cubic Rb2KTeF6 [Fm-3m, no. 225]
functional: ML-r2SCAN+U shifted to the HSE06 gap
onset of direct absorption at 10 per μm: 4.02 eV

triclinic C2H12F6N2Cu6As2Th2 [P-1, no. 2]
functional: ML-r2SCAN+rVV10 shifted to the HSE06 gap
onset of direct absorption at 10 per μm: 3.19 eV